These notes report only estimates from a machine-learned model of what the named methods would give, not calculations or measurements. Some random noise has been added.

For the interfacial work of separation of K(110) on TiAl-ended antiperovskite-type Ti3AlC(001) with 5.1 Ti atoms per square nanometre where the two meet (remark: this method has passed no lab check, and failed one on pairs that react), surrogate r2SCAN+rVV10 yields 0.74 J/m².
The entry for an interface holding N at an areal density of 7.1 nm^-2 between W(110) and anti-CdI2-type Nb2C(0001) (remark: not checked against measurements) records the surrogate r2SCAN relaxed work of adhesion as about 3.9 J/m².
Checked the surrogate r2SCAN separation energy per unit area (after relaxation, impurity kept on the side that minimizes the energy) for TaN(10-10) (tungsten carbide structure) covered first with an amount of Cr equivalent to 0.17 ML and then with Cr(110) (remark: not checked against measurements) and got 3.09 J/m².
In surrogate r2SCAN, the relaxed film-substrate work of separation associated with Sr(111)/V2C(111) (ζ-Fe2N structure) with B at 13.5 atoms per nm² between film and substrate (remark: not checked against measurements) is about 1.8 J/m².
If you need the relaxed adhesion energy (work per area to split the interface, minimized over which surface keeps the impurity) for the Sn(100)-on-V-ended 211 MAX-type V2AlC(0001) interface carrying an amount of Cl equivalent to 1.08 ML (remark: not checked against measurements), surrogate r2SCAN gives 0.5 J/m2.
The surrogate r2SCAN+rVV10 value of the relaxed work of separation for Cr(110) deposited over 9.1e14 S atoms per square centimetre on Ti-ended Mn5Si3-type Ti5Si3(0001) (remark: this method has passed no lab check, and failed one on pairs that react) is about 1.8 J/m².
Within the surrogate r2SCAN+rVV10 approximation, the relaxed interfacial work of separation for Sb(0001) on Mo-ended SrMoO3(001) (cubic perovskite structure) with 8.8e14 atoms/cm² of S between them (remark: this method has passed no lab check, and failed one on pairs that react) takes the value 0.42 J/m².
The surrogate r2SCAN value of the relaxed adhesion energy (work per area to split the interface, minimized over which surface keeps the impurity) for Ag(111) in contact with Ti2N(101) (anti-rutile structure) across an interface containing S at 0.40 monolayer coverage (remark: not checked against measurements) is about 0.92 J/m2.
Modelling V(110) on NaF(001) (rock salt structure) with an amount of Si equivalent to 0.80 ML where the two meet (remark: this method failed a lab check: a work of adhesion's change between two substrates) with surrogate r2SCAN+rVV10, one finds that the relaxed interfacial work of separation is 0.34 J/m2.
The table lists the surrogate r2SCAN+rVV10 work of separation (relaxed, with the impurity staying on whichever surface gives the lower energy) for a layer of NiAl(110) on a substrate of TiB(210) (FeB structure) with Al at 1/3 monolayer coverage sandwiched between them (remark: this method has passed no lab check, and failed one on pairs that react) as 3.0 J/m².
Surrogate r2SCAN puts the work of separation after relaxation for In(101)/Hf-ended SrHfO3(101) (orthorhombic perovskite structure) with B impurities at 6.0e14 cm⁻² between film and substrate (remark: not checked against measurements) at 0.7 J/m².
Surrogate r2SCAN | RuO2(100) (rutile structure) covered first with O at 9.6 atoms per nm² and then with Pt(001) (remark: not checked against measurements) | relaxed work of adhesion | 1.3 J/m2
The relaxed adhesion energy (work per area to split the interface, minimized over which surface keeps the impurity) for a film of Co(0001) on Ta-ended TaN(10-11) (tungsten carbide structure) with 0.20 ML of H at the interface (remark: not checked against measurements), according to surrogate r2SCAN, is 3.8 J/m².
